Surrogate-model predictions

Compound	Theory	Remark	Work of separation [J/m²]
Pm-3m LaSn3(111) on P-3m1 La2O3(0001)	estimated r2SCAN+rVV10	this method failed a lab check: work of separation	0.9
film of cubic YH2 (111) on hexagonal Ta2GaC (0001)	estimated r2SCAN+rVV10	-	2.58